Estimates for ideal, clean interfaces

When monoclinic MoO2(100) deposited on rhombohedral CsICl2(01-12) is calculated with surrogate r²SCAN+rVV10 (remark: this method failed a lab check: work of separation), the work per unit area to separate the interface into two free surfaces is 0.7 J/m2. We ran surrogate r²SCAN+rVV10 on tetragonal Mo5Si3(100) deposited on monoclinic ZnWO4(010) (remark: this method failed a lab check: work of separation) and found that its work per unit area to separate the interface into two free surfaces is 1.37 J/m2. When monoclinic Nb2Se(100) deposited on tetragonal SnO2(100) is calculated with surrogate r²SCAN+rVV10 (remark: this method failed a lab check: work of separation), the work per unit area to separate the interface into two free surfaces is 2.04 J/m2. When cubic Fe(111) deposited on hexagonal PtSb(10-11) is calculated with surrogate r²SCAN+rVV10, the work per unit area to separate the interface into two free surfaces is 3.04 J/m2. We ran surrogate r²SCAN+rVV10 on Im-3m Ta(110) on R-3m CaCN2(11-20) (remark: this method failed a lab check: work of separation) and found that its work per unit area to separate the interface into two free surfaces is 1.24 J/m2. We ran surrogate r²SCAN+rVV10 on P-4m2 InGaSb2(100) [zincblende (110)] on Fm-3m K2S(110) and found that its work per unit area to separate the interface into two free surfaces is 0.47 J/m2. We ran surrogate r²SCAN+rVV10 on cubic LaMg2(111) deposited on cubic LaPb3(111) and found that its work per unit area to separate the interface into two free surfaces is 1.66 J/m2. When Fm-3m PtSn2(111) on Fm-3m HgF2(110) is calculated with surrogate r²SCAN+rVV10 (remark: this method failed a lab check: work of separation), the work per unit area to separate the interface into two free surfaces is 1.46 J/m2. When Fm-3m Cu(100) on Pm-3m TaIr3(100) is calculated with surrogate r²SCAN+rVV10, the work per unit area to separate the interface into two free surfaces is 4.26 J/m2. When monoclinic Ni3Sn4(001) deposited on orthorhombic TiGe2(111) is calculated with surrogate r²SCAN+rVV10, the work per unit area to separate the interface into two free surfaces is 1.69 J/m2. When trigonal HfS2(0001) deposited on orthorhombic K2Se3(110) is calculated with surrogate r²SCAN+rVV10, the work per unit area to separate the interface into two free surfaces is 0.27 J/m2. When orthorhombic Ta5B6(010) deposited on orthorhombic BaPd(010) is calculated with surrogate r²SCAN+rVV10, the work per unit area to separate the interface into two free surfaces is 1.93 J/m2.